ML-r2SCAN predicts that AlMgPtIn (F-43m, #216) has a lowest plasmon of 14.7 eV. ML-r2SCAN gives Ba6Ca3TmGa2 (P-1, #2) a lowest plasmon of 8.1 eV. ML-r2SCAN gives HfTi2AgN (P4/mmm, #123) a lowest plasmon of 13.1 eV. ML-r2SCAN gives HfRhAl6 (P4/mmm, #123) a lowest plasmon of 17.0 eV. ML-r2SCAN+rVV10 gives Ag2GaTe4 (I-42m, #121) a lowest plasmon of 14.1 eV. ML-r2SCAN gives TiScInC (P6_3mc, #186) a lowest plasmon of 13.6 eV. ML-r2SCAN predicts that ZrCuGa (P6_3mc, #186) has a lowest plasmon of 15.3 eV. ML-r2SCAN gives Mg2Sc3Mo3W6Au (Pmmn) a lowest plasmon of 15.8 eV. ML-r2SCAN predicts that HfAgTa2 (P4/mmm, #123) has a lowest plasmon of 17.1 eV. ML-r2SCAN predicts that La2IrPd (P2_1/m, #11) has a lowest plasmon of 11.0 eV. ML-r2SCAN predicts that Cr3SiN2 (P6_3/mmc, #194) has a lowest plasmon of 15.3 eV. ML-r2SCAN gives Rb8FeV2 (C2/m) a lowest plasmon of 4.7 eV.